SrNbVO6 (P21212) by ML-HSE06 => electronic permittivity 4.03
K3Br2NO9 (R3m) by ML-r2SCAN => electronic permittivity 2.50
Hg3Mg2O2N2 (R-3m) by ML-HSE06 => electronic permittivity 6.34
orthorhombic SiOSe (I212121) by ML-HSE06 => electronic permittivity 3.74
hexagonal MgBe2Al6O12 (P63) by ML-HSE06 => electronic permittivity 2.97
monoclinic Pb2ReO(SO3)2ClF (P21) by ML-r2SCAN => electronic permittivity 3.80
AgCd2GaTe4 (I-42m) by ML-HSE06 => electronic permittivity 7.85
hexagonal KCr2OsO6 (P6322) by ML-HSE06 => electronic permittivity 4.20
monoclinic Tm2TiBe5W2N10 (C2/c) by ML-r2SCAN => electronic permittivity 8.5
C5A3 (Ca5Al6O14) by ML-PBE0 => electronic permittivity 2.72
cubic Li2MnCl6 (Fm-3m) by ML-HSE06 => electronic permittivity 3.96
Cs3Ra3Ga3Po6H12Ir2 (R3) by ML-r2SCAN => electronic permittivity by r2SCAN 5.86